{"formula": "CrF5Pd", "sg": "#14", "xc": "ML-r²SCAN", "valence-band separation Ev1 − Ev2 within the VBM spin channel [eV]": 0.007}
{"formula": "Cl6K2MnPb", "sg": "#225", "xc": "ML-r²SCAN+U+rVV10", "valence-band separation Ev1 − Ev2 within the VBM spin channel [eV]": 0.291}
{"formula": "Sr8PaTa3Ni4O24", "sg": "P-1", "xc": "ML-r²SCAN+U", "valence-band separation Ev1 − Ev2 within the VBM spin channel [eV]": 0.072}
{"formula": "Br4Cl4Ga2Mn", "sg": "#12", "xc": "ML-r²SCAN+U+rVV10", "valence-band separation Ev1 − Ev2 within the VBM spin channel [eV]": 0.008}